Estimated by a model fitted to DFT

| Crystal | Theory | Remark | Result |
|---|---|---|---|
| Pbcn W2C(010) on P-3m1 Ge2As2Te5(0001) | estimated r2SCAN+rVV10 | this method failed a lab check: work of separation | work of interfacial separation 2 J/m² |
| Ca(001)/TiSi(001) | estimated r2SCAN+rVV10 | this method has passed no lab check, and failed one on pairs that react | work of separation (WoS) 1.8 J/m² |
| monoclinic La2SiO5(100)/orthorhombic ZnSiN2(010) interface | estimated r2SCAN+rVV10 | - | work of interfacial separation 1.6 J/m² |
| cubic LaS(100)/cubic FeCo(110) interface | estimated r2SCAN+rVV10 | - | work of interfacial separation 1.7 J/m² |
| tetragonal NbGa3(101)/cubic LaRh2(100) interface | estimated r2SCAN+rVV10 | - | work of interfacial separation 3.3 J/m² |
| cubic Pd3Sn(111)/tetragonal TiAlN2(001) [rock salt (100)] interface | estimated r2SCAN+rVV10 | - | work of interfacial separation 2.3 J/m² |
| tetragonal Cu2ZnGeSe4(001)/cubic SrN2O6(100) interface | estimated r2SCAN+rVV10 | - | work of interfacial separation 0.3 J/m² |
| tetragonal Mo2N(001)/hexagonal Zn(0001) interface | estimated r2SCAN+rVV10 | - | work of interfacial separation 2.3 J/m² |
| cubic SrHg(100)/hexagonal NbN(10-12) interface | estimated r2SCAN+rVV10 | - | work of interfacial separation 2.2 J/m² |
| orthorhombic YGe3(010)/tetragonal Sn(110) interface | estimated r2SCAN+rVV10 | - | work of interfacial separation 1.7 J/m² |
| cubic Ag(100)/orthorhombic PtGeSe(100) interface | estimated r2SCAN+rVV10 | this method failed a lab check: work of separation | work of interfacial separation 1.6 J/m² |
| orthorhombic NaMgF3(001)/tetragonal CdZnTe2(100) [zincblende (110)] interface | estimated r2SCAN+rVV10 | - | work of interfacial separation 0.3 J/m² |
| hexagonal MoC(11-20)/cubic Cu(111) interface | estimated r2SCAN+rVV10 | - | work of interfacial separation 3.3 J/m² |
| cubic Co2FeAl(111)/hexagonal WC(10-10) interface | estimated r2SCAN+rVV10 | - | work of interfacial separation 4.6 J/m² |
| hexagonal MoC(10-10)/cubic HoMg(100) interface | estimated r2SCAN+rVV10 | - | work of interfacial separation 4 J/m² |
| RuAl(110)/Zr-terminated SrZrO3(010) | estimated r2SCAN+rVV10 | this method failed a lab check: a work of adhesion's change between two substrates | work of separation (WoS) 1.6 J/m² |
| P63/mcm Nb5N6(10-12) on P42/nmc HfO2(100) | estimated r2SCAN+rVV10 | this method failed a lab check: work of separation | work of interfacial separation 2.5 J/m² |
| hexagonal ZrTe(10-11)/orthorhombic K2Se3(100) interface | estimated r2SCAN+rVV10 | this method failed a lab check: work of separation | work of interfacial separation 2.6 J/m² |
| cubic ScS(100)/rhombohedral Ga2O3(01-12) interface | estimated r2SCAN+rVV10 | this method failed a lab check: work of separation | work of interfacial separation 1.8 J/m² |
| cubic CdS(110)/tetragonal Cu2CdGeTe4(110) interface | estimated r2SCAN+rVV10 | - | work of interfacial separation 0.7 J/m² |
| P63/mmc NiSb(10-11) on R-3m KSmS2(10-14) | estimated r2SCAN+rVV10 | this method failed a lab check: work of separation | work of interfacial separation 1 J/m² |
| cubic SrHg(110)/cubic YMg(100) interface | estimated r2SCAN+rVV10 | - | work of interfacial separation 1.5 J/m² |
| hexagonal TiSe(10-10)/cubic RbCl(110) interface | estimated r2SCAN+rVV10 | this method failed a lab check: work of separation | work of interfacial separation 0.3 J/m² |
| hexagonal Er(0001)/orthorhombic KO(110) interface | estimated r2SCAN+rVV10 | this method failed a lab check: work of separation | work of interfacial separation 2.3 J/m² |
| P-6m2 WC(11-20) on P63/mmc Tc(10-11) | estimated r2SCAN+rVV10 | - | work of interfacial separation 6.1 J/m² |
| trigonal GaPO4(0001)/cubic Rb2O(111) interface | estimated r2SCAN+rVV10 | - | work of interfacial separation 1.2 J/m² |
| cubic Ag(100)/cubic BN(100) interface | estimated r2SCAN+rVV10 | this method failed a lab check: work of separation | work of interfacial separation 1.1 J/m² |
| orthorhombic Co2Si(101)/hexagonal LaSeF(0001) interface | estimated r2SCAN+rVV10 | this method failed a lab check: work of separation | work of interfacial separation 1.1 J/m² |
| Pnma Co2Si(001) on Pnma InSbS3(001) | estimated r2SCAN+rVV10 | this method failed a lab check: work of separation | work of interfacial separation 1.6 J/m² |
| Fm-3m Al(111) on Fm-3m InTe(100) | estimated r2SCAN+rVV10 | - | work of interfacial separation 0.8 J/m² |
| I4/mmm VNi3(001) on Pm-3m Po(100) | estimated r2SCAN+rVV10 | - | work of interfacial separation 2.4 J/m² |
| R-3m PtCoO2(01-12) on Pmn21 Ag3PSe4(010) | estimated r2SCAN+rVV10 | this method failed a lab check: work of separation | work of interfacial separation 0.9 J/m² |